Surrogate-model predictions

When diffusion of N-site As via N vacancies in orthorhombic disilicon dinitride oxide (triply positive) is calculated with surrogate r²SCAN, the migration barrier is 3.63 eV.
When Pt_i migration in zinc-blende ZnS (net charge 0) is calculated with ML-estimated HSE, the migration barrier is 0.8 eV.
We ran estimated HSE on Te migration by the interstitial mechanism in InP (F-43m) (zinc-blende, charge -2) and found that its migration barrier is 1.09 eV.
When Ti_i migration in zinc-blende ZnSe (doubly positive) is calculated with surrogate r²SCAN, the migration barrier is 1.05 eV.
We ran ML-r²SCAN on Mo migration by the vacancy mechanism in SiC (F-43m) (3C, on Si's site, paired with a vacancy of Si, charge -1) and found that its migration barrier is 4.07 eV.
We ran surrogate r²SCAN on W_i migration in bixbyite indium(III) oxide (doubly positive) and found that its migration barrier is 1.78 eV.
When diffusion of Ga-site P via Ga vacancies in wurtzite gallium nitride (triply negative) is calculated with ML-predicted HSE, the migration barrier is 3.06 eV.
When Lu_i migration in hexagonal boron nitride (triply positive) is calculated with ML-estimated r²SCAN, the migration barrier is 0.84 eV.
We ran ML-estimated r²SCAN on Br_i migration in wurtzite beryllium oxide (singly negative) and found that its migration barrier is 1.7 eV.
We ran ML-estimated r²SCAN on B_i migration in α-quartz germania (triply positive) and found that its migration barrier is 0.91 eV.
When Cr migration by the interstitial mechanism in Al2O3 (R-3c) (corundum, charge 0) is calculated with ML-predicted r²SCAN, the migration barrier is 2.9 eV.
When diffusion of Zn-site Ti via Zn vacancies in zinc-blende ZnTe (doubly negative) is calculated with ML-r²SCAN, the migration barrier is 1.44 eV.
When Nb_i migration in wurtzite zinc oxide (doubly positive) is calculated with surrogate r²SCAN, the migration barrier is 1.04 eV.
We ran ML-estimated r²SCAN on Si migration by the interstitial mechanism in AlAs (F-43m) (zinc-blende, charge +4) and found that its migration barrier is 1.98 eV.
We ran ML-predicted r²SCAN on Ta_i migration in zinc-blende cadmium telluride (net charge +4) and found that its migration barrier is 1.45 eV.
We ran ML-predicted HSE on W_i migration in bixbyite yttria (singly positive) and found that its migration barrier is 1.81 eV.
When Zr migration by the vacancy mechanism in TiSi2 (Fddd) (C54, on Si's site, paired with a vacancy of Si) is calculated with ML-predicted r²SCAN, the migration barrier is 1.5 eV.
When diffusion of Sc-site Nb via Sc vacancies in bixbyite scandia (singly negative) is calculated with ML-HSE, the migration barrier is 3.33 eV.
We ran ML-predicted r²SCAN on Hf_i migration in rhombohedral lithium tantalate (doubly positive) and found that its migration barrier is 2.02 eV.
When As migration by the interstitial mechanism in YF3 (Pnma) (orthorhombic, charge +1) is calculated with ML-predicted HSE, the migration barrier is 1.01 eV.
We ran estimated r²SCAN on C_i migration in zinc-blende gallium phosphide (doubly negative) and found that its migration barrier is 1.13 eV.
When diffusion of Co-site As via Co vacancies in fluorite-type cobalt disilicide is calculated with surrogate r²SCAN, the migration barrier is 2.84 eV.
When Pd_i migration in polar orthorhombic hafnia (doubly positive) is calculated with estimated r²SCAN, the migration barrier is 2.17 eV.
When Ni_i migration in rutile titanium dioxide (singly positive) is calculated with estimated r²SCAN, the migration barrier is 0.5 eV.